Sr2Ca4Ag3Ge10 [Pmmm, #47]
functional: ML-DFT (r2SCAN)
bulk modulus: 56 GPa

In2Tl3O6N [Pmma]
functional: ML-DFT (r2SCAN)
bulk modulus: 99 GPa

Li3LaTi2Nb2O12 [R3, #146]
functional: ML-DFT (r2SCAN)
bulk modulus: 149 GPa

La4NiZn [P21/m, #11]
functional: ML-DFT (r2SCAN)
bulk modulus: 36.0 GPa

FeCu8 [I4/mmm, #139]
functional: ML-DFT (r2SCAN)
bulk modulus: 162 GPa

Zr4Ti2Ge6Ru2Pt [Fdd2, #43]
functional: ML-DFT (r2SCAN)
bulk modulus: 157 GPa

LaAu3Zn2 [Pmm2, #25]
functional: ML-DFT (r2SCAN)
bulk modulus: 97 GPa

K2ScAl9C2Se12 [P-4m2]
functional: ML-DFT (r2SCAN)
bulk modulus: 56 GPa